Values estimated by a neural network for real and hypothetical materials (not simulated directly)

* CaGe2 contact to GaSb(110): ML-r2SCAN with HSE06 band edges (remark: this method failed a lab check) electron barrier height 0.29 eV
* ScZr3Ni2 (Pmc21): ML-DFT (r2SCAN) K0 109 GPa
* S5 Th1 Y2 (Pnma): ML-r2SCAN+rVV10 K0 89 GPa
* Ac(111)/PbSe(110): ML-r2SCAN+rVV10 with HSE06 band edges (remark: this method failed a lab check) electron barrier height -0.24 eV
* InAs0.125P0.75Sb0.125/Cd0.3125Mg0.6875S0.875Te0.125 heterostructure, coherently strained to (001)-oriented InP: ML-HSE06+SOC (remark: this method failed a lab check) conduction band step from the first layer to the second layer 0.64 eV
* cobalt hydroxyarsenate (Pnnm): ML-r2SCAN+U electron effective mass m* 0.46 m₀
* B1 La6 N3 O6(100) slab (Cmcm), from the bulk band edges: ML-DFT (r2SCAN) ionisation energy 3.18 eV
* HgGa18P18S (R3): ML-r2SCANh static k value 11.5
* Cd1 Ir3 La2 Si4 (P-4m2): ML-DFT (r2SCAN) plasma frequency 3.96 eV
* Eu1 H7 Ni2 Zr2 (R-3m): ML-DFT (r2SCAN) formation energy from the elements -0.54 eV per atom
* In1 Ta7 Te2 (P4/mmm): ML-r2SCAN+rVV10 formation energy from the elements -0.10 eV per atom
* Al9 Au1 Hf1 Pt8 Ta8 (P31m): ML-DFT (r2SCAN) shear modulus of elasticity 90 GPa
* S2 Sn1 Sr1(001) slab (P2_1/c), from the bulk band edges: ML-r2SCAN+rVV10 ionisation energy 4.26 eV
* Cl10 Rh1 Ti6 (P-1): ML-r2SCAN+rVV10 hole eff. mass 6.0 m₀
* amorphous As21Ge9Se70: ML-r2SCAN+D3 (remark: a learned potential made the glass) formation energy -0.05 eV per atom
* Li5Co3Rh2C10O30 (Cmcm), at 300 K: ML-r2SCAN+U+rVV10 isotopically pure κph 4.6 W m-1 K-1
* Li5Pd4As (P4/m), (201) surface: ML-DFT (r2SCAN) work function Φ 3.61 eV
* Au3 Ca3 Ga2(041) slab (Cmcm): ML-DFT (r2SCAN) E_surf 0.76 J/m2
* LaSn3 contact to AlN(000-1): ML-r2SCAN with HSE06 band edges (remark: this method failed a lab check) electron barrier height 2.93 eV
* silicon yttrium titanium oxynitride glass (Si0.63Y0.31Ti0.06O1.483N0.241): ML-DFT (r2SCAN) (remark: a learned potential made the glass) predicted band gap Eg including band-tail states 2.89 eV
* S4 Sb1 V1 (C2/m), Sb/V site exchange, charge: 0: ML-r2SCAN+rVV10 energy cost of swapping two nearby atoms 0.65 eV
* Ti2Ga3 on CdSe(10-10): ML-r2SCAN with HSE06 band edges (remark: this method failed a lab check) electron barrier height -0.19 eV
* film of Al3Hf on a-ZrO2: ML-DFT (r2SCAN) (remark: a learned potential made the glass) unrelaxed Wad 2.17 J/m2
* As1 Ce1 Li1 O5 (C2/c): ML-hybrid DFT (HSE06) predicted bandgap energy 4.03 eV
* Bi2WO6 (Ccce): ML-DFT (r2SCAN) formation energy from the elements -1.79 eV per atom
* interface between Pt(001) and CaTiO3(100): ML-r2SCAN+rVV10 with HSE06 band edges electron barrier height 0.71 eV
* N1 Sc1 Ti3(105) slab (Pmn2_1): an ML model of the study of adsorption in HSE06 (starting from r2SCAN's structures) hybrid-DFT (HSE06) adsorption energy for *S -3.88 eV
* Ce(001) on HfO2(110) (polar orthorhombic hafnia structure): ML-r2SCAN+rVV10 (remark: this method failed a lab check) W_sep 2.03 J/m2
* TaNi2 contact to Si(111), with segregated Ga: ML-r2SCAN with HSE06 band edges (remark: this method failed a lab check) electron barrier height 0.59 eV
* Al2 Ga1 Rh4 (I4/mmm): ML-DFT (r2SCAN) shear modulus of elasticity 91 GPa
* In0.1875Al0.0625Ga0.75As/In0.5Al0.5As0.125P0.875 heterostructure, coherently strained to (001)-oriented AlAs0.9375P0.0625: ML-HSE06+SOC (remark: this method failed a lab check) valence band step from the second layer to the first layer 0.71 eV
* Be3 Ca1 S3 Se4 Zn1 (Immm): ML-DD-r2SCANH with spin-orbit coupling predicted bandgap energy 2.32 eV